Estimated by a model fitted to DFT

Calculations on the (C_Hf + Lu_Hf) complex in baddeleyite-type HfO2 with ML-estimated HSE06 hybrid DFT (remark: shallow levels aren't counted) yield a (+1/0) charge transition level above the VBM of 0.71 eV.